Estimates for ideal, clean interfaces

| formula | method | work of separation [J/m²] |
|---|---|---|
| film of monoclinic BiVO₄(010) on NaF(100) | ML-estimated r2SCAN+rVV10 | 0.38 |